According to ML-r2SCAN+U, Sr$_3$CaFe$_2$O$_9$ (#194) has a largest spin moment within a sphere of 2.5 μB.

According to ML-r²SCAN, Ir$_2$Sb$_5$Cu (#139) has a largest spin moment within a sphere of 0.3 μB.

According to ML-r²SCAN, Fr$_2$KCa$_2$CrTeH$_8$ (#2) has a largest spin moment within a sphere of 2.4 μB.

At the ML-r²SCAN level, UPt4Zn (F-43m) shows a largest spin moment within a sphere of 2.0 μB.

At the ML-r2SCAN+U level, Sr$_3$TiMo$_2$O$_9$ (#5) shows a largest spin moment within a sphere of 1.0 μB.

At the ML-r²SCAN level, TiMoB3 (Cmcm) shows a largest spin moment within a sphere of 0.3 μB.

According to ML-r2SCAN+U, Ca$_3$LaV$_4$O$_{12}$ (#6) has a largest spin moment within a sphere of 1.0 μB.

At the ML-r²SCAN level, MgCoSb (#129) shows a largest spin moment within a sphere of 1.2 μB.

According to ML-r²SCAN, Hf2Zr6Co3Pd (Ama2) has a largest spin moment within a sphere of 1.1 μB.

According to ML-r²SCAN, Y$_2$CoPd$_4$Ga$_3$ (#115) has a largest spin moment within a sphere of 2.0 μB.

At the ML-r²SCAN level, BaCoRhGe$_2$ (#119) shows a largest spin moment within a sphere of 0.8 μB.

At the ML-r²SCAN level, Cr$_2$CoSc (#139) shows a largest spin moment within a sphere of 2.6 μB.

According to ML-r²SCAN, Cu3ZnPt4 (Pmma) has a largest spin moment within a sphere of 0.3 μB.

According to ML-r2SCAN+rVV10, Pt$_4$CuSb$_3$ (#191) has a largest spin moment within a sphere of 0.3 μB.

According to ML-r²SCAN, La$_{13}$Hf$_2$Ti$_4$Zn$_2$Ir$_3$ (#35) has a largest spin moment within a sphere of 0.7 μB.

At the ML-r²SCAN level, In2USe3 (Cmmm) shows a largest spin moment within a sphere of 2.1 μB.

According to ML-r2SCAN+rVV10, ZnCa$_2$MnSe$_4$ (#63) has a largest spin moment within a sphere of 4.3 μB.

At the ML-r²SCAN level, Rh5Fe4Ir (P4/mmm) shows a largest spin moment within a sphere of 3.4 μB.

According to ML-r²SCAN, SrCrPdGe$_2$ (#119) has a largest spin moment within a sphere of 3.3 μB.

According to ML-r²SCAN, MgNb$_8$V$_7$Pd$_8$Rh$_8$ (#38) has a largest spin moment within a sphere of 1.4 μB.

According to ML-r²SCAN, Zr$_4$Al$_7$Ir$_{12}$F (#123) has a largest spin moment within a sphere of 0.3 μB.

According to ML-r2SCAN+U, Sr$_2$CuOs$_3$Pb$_2$O$_{12}$ (#139) has a largest spin moment within a sphere of 1.0 μB.

According to ML-r²SCAN, ZrCr$_5$Ir$_6$ (#10) has a largest spin moment within a sphere of 2.7 μB.

According to ML-r²SCAN, F6 Ru1 Sr1 (R-3m) has a largest spin moment within a sphere of 1.2 μB.